Estimates from a network trained on simulations for known or invented materials (not calculations):

Calculations on TaSi2(0001) [P6422] grown on BP(110) [F-43m] with ML-r²SCAN+rVV10 yield an interface dipole potential of -1.15 eV.
Calculations on NdOBr(001) [P4/nmm] grown on Ag2BaS2(0001) [P-3m1] with ML-r²SCAN+rVV10 yield an interface dipole potential of -0.43 eV.
Calculations on monoclinic SnCa2Se4 (space group No. 11) (for T = 300 K) with ML-r²SCAN+rVV10 yield a percentage contribution of tunneling to thermal conductivity of 19.7.
Calculations on BiRuO4 (space group Pc) with ML-DFT-r2SCAN yield a cohesive energy of 4.45 eV/atom.
Calculations on C5H11F4N2P (space group P-1) with ML-r²SCAN+rVV10 shifted to the HSE06 gap yield a direct optical absorption coefficient α at λ = 589 nm of 0.0 per μm.
Calculations on Nd on the Cd site in cubic ordered CdTe0.75Se0.25 (space group No. 215) (under the most favorable growth conditions for the defect) with ML-r²SCAN+rVV10 with HSE06 band edges (remark: further charges may be stable) yield a formation energy at the VBM for charge state -1 of 4.07 eV.
Calculations on MgZrSc3Pd8Au4 (space group R-3m) with ML-DFT-r2SCAN yield a 700–1350 nm absorption cross section per volume of a sphere in water in the small-particle limit of 7.10 μm²/μm³.
With ML-DFT-r2SCAN, we obtain for orthorhombic Y2HfSi (space group No. 63) a mean imaginary dielectric constant ε₂ due to interband transitions at wavelengths of 800 to 2500 nm of 26.7.